Properties predicted by machine learning for known or invented materials.

## CsPu₂Cl₇ in Cmmm
ML-r²SCAN+U results
ω_max: 288 cm⁻¹

## K2SrO2 in P21/c
ML-DFT-r2SCAN results
ω_max: 470 cm⁻¹

## TiNi₃ in P6₃/mmc
ML-DFT-r2SCAN results
ω_max: 319 cm⁻¹

## Be2GeO4 in C2/m
ML-DFT-r2SCAN results
ω_max: 1055 cm⁻¹

## HgPtCl₆ in P3̄1c
ML-r²SCAN+rVV10 results
ω_max: 349 cm⁻¹

## RbAlO₂ in Cmcm
ML-DFT-r2SCAN results
ω_max: 941 cm⁻¹

## K7LaIrTa7O24 in F222
ML-DFT-r2SCAN results
ω_max: 916 cm⁻¹

## RhAsNiO₄ in I4̄
ML-DFT-r2SCAN results
ω_max: 790 cm⁻¹

## Ti₃MoC₄ in P6₃/mmc
ML-DFT-r2SCAN results
ω_max: 780 cm⁻¹

## WGa₅ in P6₃22
ML-DFT-r2SCAN results
ω_max: 266 cm⁻¹

## Cs₂Pt(OH)₆ in P3̄
ML-r²SCAN+rVV10 results
ω_max: 3564 cm⁻¹

## Ti₄Ga₂₁B₁₂P₂₁ in Fm3̄m
ML-DFT-r2SCAN results
ω_max: 782 cm⁻¹

## Al4Zn4P4S3O in C2
ML-r²SCAN+rVV10 results
ω_max: 614 cm⁻¹

## ZrOSe in P4/nmm
ML-DFT-r2SCAN results
ω_max: 622 cm⁻¹

## DyInSb in F4̄3m
ML-DFT-r2SCAN results
ω_max: 148 cm⁻¹

## Ca2MnCo3P6O16 in P42/mbc
ML-DFT-r2SCAN results
ω_max: 1147 cm⁻¹

## CoHfF₆ in R3̄
ML-r²SCAN+U results
ω_max: 651 cm⁻¹

## ScSe2 in Pa-3
ML-DFT-r2SCAN results
ω_max: 270 cm⁻¹

## Cs2KFeF6 in Fm-3m
ML-r²SCAN+U results
ω_max: 523 cm⁻¹

## LiCrSiS4 in Imma
ML-DFT-r2SCAN results
ω_max: 490 cm⁻¹

## AgMnIn₂Se₄ in I4̄2m
ML-r²SCAN+rVV10 results
ω_max: 219 cm⁻¹

## RhSCl in P3m1
ML-r²SCAN+rVV10 results
ω_max: 393 cm⁻¹

## TaMn2Cr2Hg in P63/mmc
ML-DFT-r2SCAN results
ω_max: 288 cm⁻¹

## Ni₂Zr₃O₈ in C2/m
ML-DFT-r2SCAN results
ω_max: 716 cm⁻¹

## K₉Sn₃P₇ in P321
ML-r²SCAN+rVV10 results
ω_max: 351 cm⁻¹

## Na₃SiB₃O₈ in P4̄
ML-r²SCAN+U results
ω_max: 1330 cm⁻¹

## AlPSe3Te in P1
ML-r²SCAN+rVV10 results
ω_max: 463 cm⁻¹

## Fr2NiO2 in I-42m
ML-r²SCAN+U+rVV10 results
ω_max: 810 cm⁻¹

## Te₂SeSO₈ in I4̄m2
ML-DFT-r2SCAN results
ω_max: 1106 cm⁻¹

## CdBeS₂ in Pna2₁
ML-DFT-r2SCAN results
ω_max: 589 cm⁻¹

## ErScS3 in Pnma
ML-r²SCAN+rVV10 results
ω_max: 401 cm⁻¹

## CaAg₂Se₂ in P3̄m1
ML-r²SCAN+rVV10 results
ω_max: 235 cm⁻¹